Estimates, from a fitted model

# ML-estimated Debye temperature [K]; ML-estimated Young's modulus [GPa]; ML-estimated volume per atom V₀ [Å³]; ML-estimated thermal conductivity [W/(m K)]; ML-estimated bulk modulus [GPa]
Cu₂Hf (P6₃/mmc) 287, 140, 14.96, 23, 130
Sc₀.₉₇Nb₀.₀₃Fe₂ (P6₃/mmc) 417, 151, 14.47, 15, 130
CeCo10H2 359, 172, 11.06, 16, 160
HoSiAl 404, 152, 19.31, 25, 90
Ir₂AuAs₃ 245, 146, 17.47, 3.1, 160
F2 157, 8.9, 15.15, 2.3, 4.0
MgHfAs₂ 305, 120, 20.4, 6.2, 80